Properties predicted by machine learning (not first-principles results).

crystalline V3Ag on amorphous SiO2 by ML-DFT (r2SCAN) (remark: a learned potential made the glass; this method failed a lab check) => effective work function 3.89 eV
BaS3 (barium trisulfide) [P-421m], point defect Se_S by ML-r²SCAN+rVV10 with HSE06 band edges (remark: further charges may be stable) => (+1/0) defect level above the top of the valence band 0.19 eV
Zn in W at 650 K by ML-DFT (r2SCAN) => free energy change per solute atom on segregation from the bulk to grain boundaries -0.91 eV
intermetallic CaMg3Sn2 [P-6c2] by ML-DFT (r2SCAN) => enthalpy of formation -0.41 eV atom⁻¹
amorphous Al0.5P0.5O1.22N0.52/Ge by ML-r²SCAN with hybrid band edges (remark: a learned potential made the glass; this method failed a lab check) => conduction band discontinuity ΔE_c (positive if higher in Al0.5P0.5O1.22N0.52) 3.68 eV
strontium zirconium oxide Sr3ZrO5 [P-4n2] by ML-DFT (r2SCAN) => high-frequency relative permittivity 3.73
Ga2Co6B3Rh4C3 [Pmma] by ML-DFT (r2SCAN) => modulus of rigidity (G) 111 GPa
Ni(111) coating on cubic perovskite-structured SrMoO3(110) by ML-r²SCAN+rVV10 (remark: this method failed a lab check) => interfacial work of separation 2.06 J m⁻²